Approximate values from a learned model for possibly hypothetical materials (not first-principles results):

ML-HSE06 gives monoclinic Fr2Zn3F8 (space group C2/m, No. 12) a predicted band gap of 6.10 eV.
ML-HSE06 gives RaAg2SiSe4 (space group I222) a predicted band gap of 1.29 eV.